Estimated by a model fitted to DFT

α-quartz GeO2 (space group P3121), B on Ge's site next to Si on Ge's site / estimated HSE06 hybrid DFT / binding energy (positive if they attract) (B_Ge(-1) + Si_Ge(0) → B_Ge–Si_Ge(-1)): -0.13 eV
zircon-type ZrSiO$_4$, Pt$_\text{i}$ diffusion, 1+ charge state / ML-predicted r2SCAN meta-GGA / migration barrier: 0.64 eV